Estimates from a network trained on simulations for possibly hypothetical materials (not first-principles results):

Task: estimate the ML-r2SCAN+rVV10 result for glassy Sb₂₃Ge₁₁Se₆₆ (remark: a learned potential made the glass).
Answer: density 4.79 g cm⁻³

Q: What does ML-r2SCAN+rVV10 give for glassy As₁₄Ge₁₅Se₇₁ (remark: a learned potential made the glass)?
A: The density is 4.22 g cm⁻³.

Q: What does ML-r2SCAN+rVV10 give for glassy 56.3La₂O₃-41.3ZrO₂-2.4Ta₂O₅ (mol%) (remark: a learned potential made the glass)?
A: The density is 6.13 g cm⁻³.

Q: What does ML-r2SCAN+rVV10 give for glassy 65GeO₂-35TiO₂ (mol%) (remark: a learned potential made the glass)?
A: The density is 3.73 g cm⁻³.

Task: estimate the ML-r2SCAN+rVV10 result for glassy 58HfO₂-42WO₃ (mol%) (remark: a learned potential made the glass).
Answer: density 7.33 g cm⁻³

Q: What does ML-r2SCAN give for melt-quenched amorphous Co₅₉Al₃₀W₁₁ (remark: a learned potential made the glass)?
A: The density is 8.55 g cm⁻³.

Q: What does ML-r2SCAN+rVV10 give for glassy 35.9Al₂O₃-20.3La₂O₃-26.6HfO₂-17.2ZrO₂ (mol%) (remark: a learned potential made the glass)?
A: The density is 5.57 g cm⁻³.

Q: What does ML-r2SCAN give for melt-quenched amorphous Co₆₇P₃₃ (remark: a learned potential made the glass)?
A: The density is 7.55 g cm⁻³.

Q: What does ML-r2SCAN+rVV10 give for melt-quenched amorphous Ge₂₆Ga₇₄ (remark: a learned potential made the glass)?
A: The density is 5.62 g cm⁻³.

Q: What does ML-r2SCAN+rVV10 give for glassy 56HfO₂-25SrO-10.1Al₂O₃-8.9La₂O₃ (mol%) (remark: a learned potential made the glass)?
A: The density is 6.85 g cm⁻³.

Q: What does ML-r2SCAN+rVV10 give for amorphous Ge34Sn8S37Te21 (remark: a learned potential made the glass)?
A: The density is 4.33 g cm⁻³.

Task: estimate the ML-r2SCAN+rVV10 result for amorphous Fe55Sc29Mg8Ta8 oxide (remark: a learned potential made the glass).
Answer: density 5.05 g cm⁻³

Q: What does ML-r2SCAN+rVV10 give for glassy 59PbO-25HfO₂-16GeO₂ (mol%) (remark: a learned potential made the glass)?
A: The density is 8.01 g cm⁻³.

Q: What does ML-r2SCAN give for amorphous Mo80B14Si6 (remark: a learned potential made the glass)?
A: The density is 9.19 g cm⁻³.

Q: What does ML-r2SCAN give for glassy Fe₇₂N₁₃Hf₁₅ (remark: a learned potential made the glass)?
A: The density is 9.13 g cm⁻³.

Q: What does ML-r2SCAN give for melt-quenched amorphous Co₇₃Si₁₅Mo₁₂ (remark: a learned potential made the glass)?
A: The density is 8.49 g cm⁻³.